Estimated by a model fitted to DFT

* wurtzite GaN, nearest-neighbour configuration of Lu at a site normally held by Ga and the N monovacancy: ML-estimated HSE06 (remark: shallow levels aren't counted) energy of the +3/+2 transition above the valence band top 0.29 eV